# Predictions of a model fitted to DFT for real and hypothetical materials

Within ML-HSE06, La incorporated on the Ba sublattice in SrBa₅O₆ (C2/m, #12) (remark: further charges may be stable) is found to have a (1+/0) thermodynamic transition level above the valence band edge of 3.52 eV.
In on the Al site in AlInCu₂S₄ (P6₃mc, #186) was studied in ML-r²SCAN+rVV10 with HSE06 band edges (remark: further charges may be stable), where its (1+/0) thermodynamic transition level above the valence band edge equals 0.01 eV.
Within ML-HSE06, F on O's site in MgZnO2 (Pmc21) (remark: further charges may be stable) is found to have a (1+/0) thermodynamic transition level above the valence band edge of 3.82 eV.
Rb on the Ga site in Ga₅Rb₃As₁₄ (P23, #195) was studied in ML-HSE06 (remark: further charges may be stable), where its (1+/0) thermodynamic transition level above the valence band edge equals 0.29 eV.
Within ML-HSE06, interstitial Pt in Cs4Pt3Se7S (Fddd) (remark: further charges may be stable) is found to have a (1+/0) thermodynamic transition level above the valence band edge of 0.54 eV.
Sm incorporated on the Ca sublattice in zinc-blende calcia was studied in ML-HSE06 (remark: further charges may be stable; 4f levels left out), where its (1+/0) thermodynamic transition level above the valence band edge equals 4.78 eV.
Al on Zn's site in AgZnInSe3 (Cm) was studied in ML-HSE06 (remark: further charges may be stable), where its (1+/0) thermodynamic transition level above the valence band edge equals 0.91 eV.
A missing Ni atom in Ga₄Ni₆S₁₈ (Fdd2, #43) was studied in ML-r²SCAN+rVV10 with HSE06 band edges (remark: further charges may be stable), where its (1+/0) thermodynamic transition level above the valence band edge equals 0.30 eV.
Sb on the In site in indium antimonate (InSbO₄) (P2/c, #13) was studied in ML-HSE06 (remark: further charges may be stable), where its (1+/0) thermodynamic transition level above the valence band edge equals 3.00 eV.
Within ML-r²SCAN with HSE06 band edges, C incorporated on the O sublattice in silicon(IV) oxide (SiO₂) (Pbcn, #60) (remark: further charges may be stable) is found to have a (1+/0) thermodynamic transition level above the valence band edge of 2.72 eV.
A missing Ge atom in AgY₆Ge₂S₁₄ (P1, #1) was studied in ML-HSE06 (remark: further charges may be stable), where its (1+/0) thermodynamic transition level above the valence band edge equals 0.76 eV.
The Te self-interstitial in ordered Mg₀.₅Zn₀.₅Te (P4̄m2, #115) was studied in ML-r²SCAN+rVV10 with HSE06 band edges (remark: further charges may be stable), where its (1+/0) thermodynamic transition level above the valence band edge equals 0.35 eV.